## La<sub>2</sub>InTaO<sub>7</sub> (Imma)
ML-r2SCAN shifted to the HSE06 gap results
Δn(589 nm): 0.03

## KRb3Li12Pb4O16 (No. 14)
ML-r2SCAN shifted to the HSE06 gap results
Δn(589 nm): 0.04

## Cs<sub>2</sub>KTlF<sub>4</sub> (P2/m)
ML-r2SCAN shifted to the HSE06 gap results
Δn(589 nm): 0.008

## YScSe<sub>3</sub> (Pnma)
ML-r2SCAN shifted to the HSE06 gap results
Δn(589 nm): 0.14

## Ba<sub>2</sub>Co<sub>2</sub>O<sub>5</sub> (Cm)
ML-r2SCAN+U shifted to the HSE06 gap results
Δn(589 nm): 0.20

## Na<sub>3</sub>CaY<sub>3</sub>Te<sub>7</sub> (R3m)
ML-r2SCAN+rVV10 shifted to the HSE06 gap results
Δn(589 nm): 0.25

## NaSr2Al2F11 (I4/mmm)
ML-r2SCAN shifted to the HSE06 gap with spin–orbit coupling results
Δn(589 nm): 0.003

## Cs<sub>2</sub>PdTe<sub>2</sub> (C2/m)
ML-r2SCAN+rVV10 shifted to the HSE06 gap results
Δn(589 nm): 1.5

## RbAg<sub>2</sub>SbS<sub>4</sub> (I222)
ML-r2SCAN+rVV10 shifted to the HSE06 gap results
Δn(589 nm): 0.3

## C<sub>2</sub>H<sub>3</sub>BF<sub>4</sub>LiN (P2<sub>1</sub>/c)
ML-r2SCAN+rVV10 shifted to the HSE06 gap results
Δn(589 nm): 0.04

## K3MnV2F9 (P-3m1)
ML-r2SCAN+U shifted to the HSE06 gap results
Δn(589 nm): 0.003

## Ra2SnSe4 (P21/m)
ML-r2SCAN+rVV10 shifted to the HSE06 gap results
Δn(589 nm): 0.10

## RbCdInI<sub>6</sub> (P312)
ML-r2SCAN+rVV10 shifted to the HSE06 gap results
Δn(589 nm): 0.04

## C<sub>13</sub>H<sub>12</sub>N<sub>2</sub>O<sub>2</sub> (P-1)
ML-r2SCAN+rVV10 shifted to the HSE06 gap results
Δn(589 nm): 0.6

## Be<sub>3</sub>AlCrVO<sub>8</sub> (P2<sub>1</sub>/m)
ML-r2SCAN+U shifted to the HSE06 gap results
Δn(589 nm): 0.08

## C8H18BiGaN2O4 (Fdd2)
ML-r2SCAN+rVV10 shifted to the HSE06 gap results
Δn(589 nm): 0.05